Formula; Method; Potential step due to the interface dipole [eV]
Cmcm Gd3NbO7(111) on R3m GeTe(11-20); ML-r2SCAN+rVV10; -1.03
Pm3̄m Ca₃SnO (110)/P4₁2₁2 SiO₂ (100); ML-r2SCAN+rVV10; -2.91
R3̄m NaLuS₂ (101̄4)/P2₁/c HfO₂ (101̄); ML-r2SCAN+rVV10; -0.04
I4/mmm Sr2ZnN2(001) on Cmc21 Si2N2O(110); ML-r2SCAN+rVV10; -3.47
I-42d CdSnAs2(110) on P-1 CaGe2O5(10-1); ML-r2SCAN+rVV10; -0.19
R-3c LaAlO3(11-20) on P63/mmc InSe(0001); ML-r2SCAN+rVV10; 0.10
F4̄3m YNiBi (110)/P3̄m1 La₂O₃ (0001); ML-r2SCAN+rVV10; 1.08
Cmcm Sr₂Ta₂O₇ (010)/Pnma SrY₂O₄ (001), fit 2; ML-r2SCAN+rVV10; -0.05
F4̄3m InSb (100)/F4̄3m HoNiSb (110); ML-r2SCAN+rVV10; 0.50
Pnma SrZrO3(001) on Pm-3m BaSnO3(110); ML-r2SCAN+rVV10; -0.41
Pnnm PtO₂ (100)/Fm3̄m SrF₂ (110), fit 2; ML-r2SCAN+rVV10; 2.20
Fdd2 PdF4(110) on Fm-3m NaH(100); ML-r2SCAN+rVV10; 4.36
P2₁/c SrNb₂O₆ (011)/P4̄m2 HgCdTe₂ (001) [zincblende (100)]; ML-r2SCAN+rVV10; -0.53
P6₃/mmc Nb₂AlC (0001)/P4₂/mnm MgF₂ (101); ML-r2SCAN+rVV10; 0.93
R3m GeTe (112̄0)/P3̄m1 SnS₂ (0001); ML-r2SCAN+rVV10; -0.43
P42/mnm TaO2(110) on Fd-3m Lu2Sn2O7(110); ML-r2SCAN+rVV10; 0.56
Pnma ThSe2(101) on Fd-3m La2Zr2O7(110); ML-r2SCAN+rVV10; 1.44
P2₁/m Ta₂Se₃ (101̄)/Pnnm RuAs₂ (010); ML-r2SCAN+rVV10; -0.34
Im3̄m Ta (110)/Fm3̄m KF (100); ML-r2SCAN+rVV10; 4.19
Ia3̄ La₂O₃ (110)/R3̄c Ga₂O₃ (011̄2); ML-r2SCAN+rVV10; -2.60
F4̄3m CdS (110)/P1̄ HfZrO₄ (001) [baddeleyite (001)]; ML-r2SCAN+rVV10; -0.15
Pm3̄m LuMg (110)/I4̄2d CuInSe₂ (110); ML-r2SCAN+rVV10; -0.66
Cmc21 Ag2GeS3(100) on Fm-3m CaO(100); ML-r2SCAN+rVV10; 1.20
Fm3̄m NdSe (100)/P4̄m2 AlInP₂ (100) [zincblende (110)]; ML-r2SCAN+rVV10; -2.14
Ia3̄ Pr₂O₃ (110)/I4/mmm Ca₂ZnN₂ (001), fit 3; ML-r2SCAN+rVV10; 0.22
Pnma LaBO3(101) on P4/nmm LiOH(001); ML-r2SCAN+rVV10; 0.96
Cmcm Pd₃S (111)/P4mm PbTiO₃ (100); ML-r2SCAN+rVV10; 0.46
Fm-3m NbN(100) on Fm-3m KI(100); ML-r2SCAN+rVV10; 0.75
R3̄m RbErO₂ (0001)/P4/nmm CaHBr (001); ML-r2SCAN+rVV10; -1.08
Fm3̄m CsF (100)/R3̄m KNdTe₂ (0001); ML-r2SCAN+rVV10; 0.58
Pna21 ZnCl2(010) on Cmcm SnSe(010); ML-r2SCAN+rVV10; 1.32
Pm3̄m ZrRu (110)/P2₁/c CaTiSiO₅ (100); ML-r2SCAN+rVV10; 0.35